Properties predicted by machine learning for real and hypothetical materials (not calculations)

Calculations on Rh3Ti on amorphous Al2O3 with ML-r2SCAN meta-GGA (remark: a learned potential made the glass; this method failed a lab check) yield a WF_eff of 4.6 eV.
With ML-r2SCAN meta-GGA, we obtain for a-ZrO₂ covered by Zn₃Sb, with 2 O/nm² at the interface (remark: a learned potential made the glass; this method failed a lab check) a WF_eff of 4.2 eV.